## a-Ga₀.₈Ge₀.₂O₁.₁₆N₀.₂₉/GaN
ML-r²SCAN with hybrid band edges results
remark: a learned potential made the glass; this method failed a lab check
barrier height for electrons going from GaN to Ga₀.₈Ge₀.₂O₁.₁₆N₀.₂₉: 0.35 eV

## BaSr₃Ga₂Mo₂O₁₂ [P1]
ML-r²SCAN+U results
enthalpy of formation: -2.67 eV atom⁻¹

## amorphous TiNbWOx (Ti:Nb:W = 74:21:5)
ML-DFT (r2SCAN) results
remark: a learned potential made the glass
dielectric constant κ (static): 29.2

## magnesium titanium ruthenium arsenide MgTi₃Ru₃As₄ [P-6m2]
ML-DFT (r2SCAN) results
enthalpy of formation: -0.67 eV atom⁻¹

## strontium rhenium osmium silicide SrRe₃OsSi₂ [I4/mcm]
ML-DFT (r2SCAN) results
K_0: 167 GPa

## Pm-3m PbTiO3(100) on Fm-3m CrN(100)
ML-r²SCAN+rVV10 results
remark: this method failed a lab check
ideal work of separation (W_sep): 2.70 J m⁻²

## amorphous SiO2/HfO2 with an oxide layer of 75% Sm and 25% Nd
ML-DFT (r2SCAN) results
remark: a learned potential made the glass; this method failed a lab check; the HfO2 is largely crystalline
change in threshold voltage: -0.520 V

## AgInTe3O8 [P3m1], Ag vacancy
ML-r²SCAN with HSE06 band edges results
remark: further charges may be stable
E(0/1−) - E_VBM: 0.94 eV